Surrogate-model predictions

tetragonal SrTiO3, Ni_Sr-P_O pair by ML-estimated HSE06 => binding energy (positive if they attract) (Fermi level at the host's own trapped hole's level) 1.22 eV